Estimated by a model fitted to DFT

Q: What does ML-predicted r²SCAN+rVV10 give for a PtCoO2(0001) [R-3m]/SiO2(101) [I-42d] junction (remark: this method failed a lab check: work of separation)?
A: The work of separation W_sep is 2.8 J m-2.

Task: estimate the ML-predicted r²SCAN+rVV10 result for a TiSi2(010) [Cmcm]/Ag2O3(010) [Fdd2] junction (remark: this method failed a lab check: work of separation).
Answer: work of separation W_sep 9.35 J m-2